{"compound": "La3PaO7", "space_group": "Cmcm", "system": "(150) surface", "method": "ML-r²SCAN+U+rVV10", "ionization potential [eV]": 5.51}
{"compound": "ScGa7Al24N32", "space_group": "Cm", "system": "(100) surface", "method": "ML-r²SCAN", "ionization potential [eV]": 5.59}
{"compound": "Li5Hf2Mo2RhO14", "space_group": "Cm", "system": "(010) surface", "method": "ML-r²SCAN", "ionization potential [eV]": 5.52}
{"compound": "BiY3S6", "space_group": "P21/m", "system": "(30-1) surface", "method": "ML-r²SCAN", "ionization potential [eV]": 5.87}
{"compound": "RbNaAg2Se2", "space_group": "P-3m1", "system": "(0001) surface", "method": "ML-r²SCAN+rVV10", "ionization potential [eV]": 1.92}
{"compound": "Y2MoO6", "space_group": "P2_1/c", "system": "(100) surface", "method": "ML-r²SCAN", "ionization potential [eV]": 6.63}
{"compound": "Al2GeS", "space_group": "Pna2_1", "system": "(110) surface", "method": "ML-r²SCAN", "ionization potential [eV]": 5.00}
{"compound": "GdMg2Bi7O16", "space_group": "P1", "system": "(100) surface", "method": "ML-r²SCAN", "ionization potential [eV]": 4.85}
{"compound": "MnWO4", "space_group": "Cmcm", "system": "(011) surface", "method": "ML-r²SCAN", "ionization potential [eV]": 6.24}
{"compound": "Sr4HfZr3O12", "space_group": "P-1", "system": "(001) surface", "method": "ML-r²SCAN", "ionization potential [eV]": 4.92}
{"compound": "Lu3AlO6", "space_group": "Cmc2_1", "system": "(110) surface", "method": "ML-r²SCAN", "ionization potential [eV]": 5.53}
{"compound": "MgHg2CdS4", "space_group": "I-42m", "system": "(102) surface", "method": "ML-r²SCAN", "ionization potential [eV]": 6.21}
{"compound": "Cs7KTe24Se7S", "space_group": "P-1", "system": "(10-2) surface", "method": "ML-r²SCAN+rVV10", "ionization potential [eV]": 4.47}
{"compound": "Pb8Zr7TiO24", "space_group": "Pm-3m", "system": "(100) surface", "method": "ML-r²SCAN", "ionization potential [eV]": 5.38}
{"compound": "Ag2HgGeS4", "space_group": "Pna21", "system": "(100) surface", "method": "ML-r²SCAN", "ionization potential [eV]": 5.85}
{"compound": "SnO", "space_group": "F-43m", "system": "(110) surface", "method": "ML-r²SCAN", "ionization potential [eV]": 5.00}